Machine-learning estimates, not calculations

c-Si, one Au atom in place of a host Si atom and Ag substituting for Si side by side by surrogate HSE06 → complex binding energy for total charge 0 1.72 eV